Estimates for ideal, clean interfaces

| Compound | Theory | Remark | Work of separation [J m-2] |
|---|---|---|---|
| Im-3m Li(111) on Im-3m V(111) | ML-predicted r2SCAN+rVV10 | - | 2.09 |
| P-6m2 MoP(10-10) on Fm-3m Na2Se(110) | ML-predicted r2SCAN+rVV10 | this method failed a lab check: work of separation | 0.74 |
| SnTe (100)/P (010) | ML-predicted r2SCAN+rVV10 | - | 0.39 |
| LaPd₃ (100)/Mo₂N (001) | ML-predicted r2SCAN+rVV10 | - | 3.46 |
| Mo₂N (001)/ZnIn₂Te₄ (100) | ML-predicted r2SCAN+rVV10 | this method failed a lab check: work of separation | 1.65 |
| rhombohedral InSe (0001)/SiO₂ (110) (I-42d) | ML-predicted r2SCAN+rVV10 | - | 0.59 |
| Pd (110)/ZnGeAs₂ (100) | ML-predicted r2SCAN+rVV10 | this method failed a lab check: work of separation | 2.95 |
| Tl (0001)/ZrB₁₂ (110) | ML-predicted r2SCAN+rVV10 | - | 1.52 |
| R-3 Y6WO12(10-11) on P3121 Se(10-10) | ML-predicted r2SCAN+rVV10 | - | 0.77 |
| TlBr (110)/LiZnP (110) | ML-predicted r2SCAN+rVV10 | - | 0.81 |
| SrBi₂Ta₂O₉ (100)/SiS₂ (010) | ML-predicted r2SCAN+rVV10 | - | 0.34 |
| SnF₄ (001)/SrZn₂P₂ (10-11) | ML-predicted r2SCAN+rVV10 | - | 0.68 |
| Cu₃Au (111)/MoB (110) (α-MoB type) stack | ML-predicted r2SCAN+rVV10 | this method has passed no lab check, and failed one on pairs that react | 3.04 |
| Co₂FeGa (100)/MgIn₂S₄ (100) | ML-predicted r2SCAN+rVV10 | this method failed a lab check: work of separation | 1.89 |
| Er (0001)/NbP (101) | ML-predicted r2SCAN+rVV10 | - | 4 |
| FeNi₃ (110)/PdCoO₂ (01-12) | ML-predicted r2SCAN+rVV10 | - | 2.88 |
| PtCoO₂ (0001)/Re (0001) | ML-predicted r2SCAN+rVV10 | - | 7.3 |
| C2/c ZrMo2O8(001) on Cmce BaB2Se6(001) | ML-predicted r2SCAN+rVV10 | - | 0.4 |
| ZnCl₂ (010)/BaO (100) | ML-predicted r2SCAN+rVV10 | - | 0.8 |
| Ta₂Si (112)/TaN (11-20) (P-6m2) | ML-predicted r2SCAN+rVV10 | - | 5.12 |
| CsS (011)/ZnSnSb₂ (101) | ML-predicted r2SCAN+rVV10 | - | 0.41 |
| Sb₂Te (0001)/Tc (0001) | ML-predicted r2SCAN+rVV10 | - | 1.9 |
| Pm-3m ZrIr3(111) on Fm-3m Co2MnAl(110) | ML-predicted r2SCAN+rVV10 | - | 4.7 |
| P6222 CrSi2(10-10) on P42/ncm AuBr(001) | ML-predicted r2SCAN+rVV10 | - | 1.04 |
| P3112 V6C5(0001) on Pm-3m TiRe(100) | ML-predicted r2SCAN+rVV10 | - | 6.32 |
| Co₂AlSi₂ (01-11)/RbLaO₂ (10-14) | ML-predicted r2SCAN+rVV10 | this method failed a lab check: work of separation | 0.51 |
| Pm-3n Nb3Sn(100) on P2/c ScTaO4(110) | ML-predicted r2SCAN+rVV10 | this method failed a lab check: work of separation | 1.53 |
| Ni₂In₃ (10-10)/GdTaO₄ (001) | ML-predicted r2SCAN+rVV10 | this method failed a lab check: work of separation | 0.84 |
| Al (100)/Pt (100) | ML-predicted r2SCAN+rVV10 | - | 6.13 |
| TiB (210)/SrAg₅ (10-10) | ML-predicted r2SCAN+rVV10 | - | 2.1 |
| Hf₅Al₃N (10-10)/ilmenite-type CaSnO₃ (10-14) | ML-predicted r2SCAN+rVV10 | this method failed a lab check: work of separation | 2.42 |
| Pb(001) on BeAl2O4(101) (olivine structure) | ML-predicted r2SCAN+rVV10 | this method failed a lab check: a work of adhesion's change between two substrates | 0.53 |